Approximate values from a learned model for known or invented materials:

formula, symmetry, system, functional, workfunction [eV]
Sc2Co3Ru, R-3m, (10-17) surface, ML-r2SCAN+rVV10, 3.7
NiZn₃, No. 139, (1 1 2) facet, ML-DFT (r2SCAN), 4.7